BaMnTeO₆ (P312) by ML-r2SCAN+U and HSE06 → maximum polar LO phonon wavenumber 718 cm⁻¹
KCu₂TaS₄ (Ama2) by ML-r2SCAN → maximum polar LO phonon wavenumber 439 cm⁻¹